A fitted model's guesses for real and hypothetical materials (not simulated directly).

When a neutral magnesium vacancy defect in Y4Mg5 (I4/mmm, tetragonal) (under magnesium-rich conditions) is calculated with ML-r²SCAN, the formation energy E_f is 1.17 eV. We ran ML-r²SCAN on a neutral Fe vacancy in Fe4NiAs4Pd3 (Pmmn) (Fe-rich) and found that its formation energy E_f is 0.05 eV. When a neutral niobium vacancy defect in Ta2NbSe2S4 (P3m1, trigonal) (under niobium-rich conditions) is calculated with ML-r²SCAN+rVV10, the formation energy E_f is 5.58 eV. We ran ML-r²SCAN on a neutral oxygen vacancy defect in calcium metagermanate (CaGeO3) (Pnma, orthorhombic) (under oxygen-rich conditions) and found that its formation energy E_f is 4.88 eV. When a neutral tellurium vacancy defect in Be32NiTe32 (R3m, rhombohedral) (under tellurium-rich conditions) is calculated with ML-r²SCAN, the formation energy E_f is 3.40 eV. When a neutral manganese vacancy defect in Ca3MnGe4W (C2/m, monoclinic) (under manganese-rich conditions) is calculated with ML-r²SCAN, the formation energy E_f is 0.96 eV. We ran ML-r²SCAN on a neutral S vacancy in Na6Y3AsS6 (P21) (S-rich) and found that its formation energy E_f is 5.12 eV. We ran ML-r²SCAN on a neutral tin vacancy defect in Sr3Fe3Co2Sn6 (P2, monoclinic) (under tin-rich conditions) and found that its formation energy E_f is 1.32 eV. We ran ML-r²SCAN+rVV10 on a neutral Te vacancy in MgAlAsTe (R3m) (Te-rich) and found that its formation energy E_f is 3.34 eV. When a neutral silver vacancy defect in Ni5AgP (P4/mmm, tetragonal) (under silver-rich conditions) is calculated with ML-r²SCAN, the formation energy E_f is 0.88 eV. When a neutral neodymium vacancy defect in NdMoAg5 (P4/mmm, tetragonal) (under neodymium-rich conditions) is calculated with ML-r²SCAN, the formation energy E_f is 2.78 eV. We ran ML-r²SCAN on a neutral platinum vacancy defect in marcasite-type platinum dibismuthide (under platinum-rich conditions) and found that its formation energy E_f is 1.68 eV. We ran ML-r²SCAN on a neutral carbon vacancy defect in O4C (R-3m, rhombohedral) (under carbon-rich conditions) and found that its formation energy E_f is 5.15 eV. When a neutral nitrogen vacancy defect in ordered W1.5Mo0.5N3 (P6_3/mcm, hexagonal) (under nitrogen-rich conditions) is calculated with ML-r²SCAN, the formation energy E_f is 2.31 eV. We ran ML-r²SCAN on a neutral germanium vacancy defect in CrGe2 (I4/mmm, tetragonal) (under germanium-rich conditions) and found that its formation energy E_f is 0.66 eV. When a neutral nitrogen vacancy defect in BaV3NS4 (P1, triclinic) (under nitrogen-rich conditions) is calculated with ML-r²SCAN, the formation energy E_f is 3.13 eV. When a neutral oxygen vacancy defect in Ba3(BO3)P (P6_3/mmc, hexagonal) (under oxygen-rich conditions) is calculated with ML-r²SCAN, the formation energy E_f is 6.50 eV. We ran ML-r²SCAN+rVV10 on a neutral tellurium vacancy defect in Bi2Mg8Te5 (I-4m2, tetragonal) (under tellurium-rich conditions) and found that its formation energy E_f is 3.86 eV. When a neutral nickel vacancy defect in L21 Ni2MnGa (under nickel-rich conditions) is calculated with ML-r²SCAN, the formation energy E_f is 0.63 eV. When a neutral mercury vacancy defect in BeHgTe2 (R3m, rhombohedral) (under mercury-rich conditions) is calculated with ML-r²SCAN+rVV10, the formation energy E_f is 1.01 eV. We ran ML-r²SCAN+rVV10 on a neutral Zn vacancy in Zn6Te5S (Cm) (Zn-rich) and found that its formation energy E_f is 2.43 eV. When a neutral C vacancy in CsC4 (Pmma) (C-rich) is calculated with ML-r²SCAN, the formation energy E_f is 2.69 eV. When a neutral hydrogen vacancy defect in MgBr2·2H2O (C2/m, monoclinic) (under hydrogen-rich conditions) is calculated with ML-r²SCAN, the formation energy E_f is 2.79 eV. We ran ML-r²SCAN on a neutral oxygen vacancy defect in LuMo(PO4)3 (P2_1/c, monoclinic) (under oxygen-rich conditions) and found that its formation energy E_f is 3.34 eV.